Rough figures, taken from calculations and perturbed at random

Compound; Symmetry; Case; Functional; Remark; Result
HfZrO4; Pc; Si on Hf's site next to Si on Hf's site, an ordered alloy; approximate HSE06; some electrons of Si_Hf–Si_Hf(-2) may be the host's own; binding energy of the complex (positive = bound) for (Si_Hf–Si_Hf)[2-] formed from Si_Hf[-] + Si_Hf[-] 0.96 eV
o-hafnium oxide; Pca21; F substitutional on O neighboring a La substitutional on Hf; approximate HSE06; -; binding energy of the complex (positive = bound) for (F_O–La_Hf)[2-] formed from F_O[-] + La_Hf[-] 0.37 eV
β-Ga2O3; C2/m; Al on Ga's site next to C on O's site; approximate HSE06; -; binding energy of the complex (positive = bound) for (Al_Ga–C_O)[-] formed from Al_Ga[0] + C_O[-] -0.94 eV
monoclinic ZrO2; P21/c; Cl on O's site next to Nb on Zr's site; approximate HSE06; -; binding energy of the complex (positive = bound) for (Cl_O–Nb_Zr)[2-] formed from Cl_O[-] + Nb_Zr[-] 0.27 eV